Surrogate-model predictions

At the ML-predicted HSE level, Al on Ge's site next to In on Ge's site in diamond-cubic Ge [Fd-3m] shows a binding energy (positive if they attract) (Al_Ge(-1) + In_Ge(-1) → Al_Ge–In_Ge(-2)) of -0.64 eV.
According to estimated HSE, a pair made of Fe substituting for Al and O substituting for N in w-aluminum nitride (remark: shallow levels aren't counted) has a transition level above valence band (0/-2) of 5.42 eV.
According to surrogate HSE, Ag on Si's site next to interstitial Cu in diamond cubic Si [Fd-3m] has a binding energy (positive if they attract) (Ag_Si(-1) + Cu_i(+1) → Ag_Si–Cu_i(0)) of 0.99 eV.
At the estimated HSE level, a pair made of Sc substituting for Ga and the Ga self-interstitial in monoclinic gallium oxide shows a binding energy (positive if they attract) (between neutral defects) of 0.22 eV.
According to ML-predicted HSE, a pair made of Li substituting for Ga and an interstitial Cu atom in zinc-blende gallium arsenide has a binding energy (positive if they attract) (Li_Ga(-2) + Cu_i(+1) → Li_Ga–Cu_i(-1)) of 1.08 eV.
At the ML-HSE level, a pair made of Hf substituting for Si and Sn substituting for Si in β-silicon nitride shows a binding energy (positive if they attract) (Hf_Si(0) + Sn_Si(-2) → Hf_Si–Sn_Si(-2)) of 0.48 eV.
According to ML-HSE, a pair made of Lu substituting for C and an interstitial N atom in 3C-silicon carbide [F-43m] has a binding energy (positive if they attract) (Lu_C(0) + N_i(0) → Lu_C–N_i(0)) of 1.74 eV.
According to ML-predicted HSE, a pair made of Si substituting for In and an interstitial Mn atom in CuAu-I ordered InGaAs₂ (ordered alloy) has a binding energy (positive if they attract) (Si_In(+1) + Mn_i(0) → Si_In–Mn_i(+1)) of 0.18 eV.
According to ML-HSE, Nb on Hf's site next to Ti on Hf's site in monoclinic HfO2 [P21/c] has a binding energy (positive if they attract) (Nb_Hf(0) + Ti_Hf(-1) → Nb_Hf–Ti_Hf(-1)) of 0.09 eV.
According to ML-predicted HSE, a pair made of Br substituting for O and W substituting for La in A-lanthanum oxide (remark: shallow levels aren't counted) has a transition level above valence band (0/-2) of 4.41 eV.
At the ML-HSE level, a pair made of K substituting for In and a Zn-on-Ga antisite in IGZO [P2/m] (ordered alloy) shows a binding energy (positive if they attract) (K_In(+1) + Zn_Ga(0) → K_In–Zn_Ga(+1)) of 0.49 eV.
According to ML-predicted HSE, a pair made of In substituting for Zr and N substituting for O in HZO [Pc] (ordered alloy) (remark: shallow levels aren't counted) has a transition level above valence band (+3/+2) of 1.48 eV.
According to estimated HSE, a pair made of Nb substituting for Be and S substituting for O in alpha-beryllium oxide has a binding energy (positive if they attract) (Nb_Be(+3) + S_O(0) → Nb_Be–S_O(+3)) of 0.7 eV.
At the surrogate HSE level, F on N's site next to Y on Ga's site in wurtzite GaN [P63mc] (remark: shallow levels aren't counted) shows a transition level above valence band (+2/0) of 2.54 eV.
According to surrogate HSE, a pair made of Ga substituting for As and P substituting for B in cubic boron arsenide [F-43m] has a binding energy (positive if they attract) (between neutral defects) of 3.35 eV.
According to ML-predicted HSE, Li on Ca's site next to a vacancy of F in CaF2 [Fm-3m] (remark: shallow levels aren't counted) has a transition level above valence band (+1/0) of 0.92 eV.